1. rhombohedral Sn₂Ba₃S₆ [#167], (011̄5) face: ML-r2SCAN ionization energy 4.6 eV
2. triclinic Nb₃S₄ [#2], (1 1̄ 0) face: ML-r2SCAN+rVV10 work function 4.5 eV
3. orthorhombic PdAgK₂ [#63]: ML-r2SCAN phonon-limited resistivity at 300 K 24 μΩ cm
4. Pt(111) on W2C(101) (ζ-Fe2N structure): ML-r2SCAN+rVV10 (remark: this method failed a lab check) work of separation 4.4 J/m²